Estimates, from a fitted model

For each compound: ML-estimated band gap [eV]; ML-estimated mean atomic volume [Å³]; ML-estimated shear modulus μ [gigapascals]; ML-estimated Debye temperature [kelvins]
Ba3La0.1B1.9Ru3O12, 0.92 13.53 39.9 350
Sm(AgS)3, 1.77 21.3 20.5 200
AgLaO2, 3.60 19.25 26.0 250
In0.95Al0.05As (P6_3mc, hexagonal), 0.56 27.6 28.2 240
K2NbAgSe4, 2.15 30.4 7.7 150
Cs0.8Rb0.2AlS2, 4.48 29.6 9.6 190
CaSiP2 (I-42d, tetragonal), 2.08 21.1 29.4 370
Ag6PSe5Cl, 1.59 22.9 10.5 150
ZnInAsO, 1.00 19.12 31.2 270
InAs0.07Sb0.93, 0.16 33.7 22.5 210
Li2Cr2O7, 2.26 12.54 18.4 360
Tl2WCl6, 1.81 26.3 9.2 140
Pr0.4Al3.6C3, 1.34 12.00 114 750
NaSm3GeS7 (P6_3, hexagonal), 2.69 21.5 31.2 290
K3Ag9(PS4)4, 2.70 22.4 13.1 210
KZn2InSe4, 2.34 27.1 15.0 200
Sb2Ga4O9, 3.30 12.93 44.1 390
Zn0.91Se0.85Gd0.15P0.09, 1.88 22.4 28.8 260
Pnma PrFe0.9Co0.1O3, 1.94 11.91 78 460
CeTa2.88Nb0.12O9, 2.89 12.46 87 430
Sn0.47Ca0.53Se, 1.05 26.8 25.2 240
HfCd3Te2Br6 (P2_1/c, monoclinic), 2.47 31.3 9.8 140
Ge0.79Sn0.21As2Se4, 1.20 24.1 19.9 210
Ca8Gd6P4O11, 2.23 17.34 57 390